Machine-learning estimates, not calculations

## cubic LaPt₂ (111)/hexagonal MoTe₂ (0001)
ML-estimated r2SCAN+rVV10 results
remark: this method failed a lab check: work of separation
work of separation: 1.27 J/m²

## Fm-3m Co2FeAl(110) on P4/mmm MnPd(110)
ML-estimated r2SCAN+rVV10 results
work of separation: 3.79 J/m²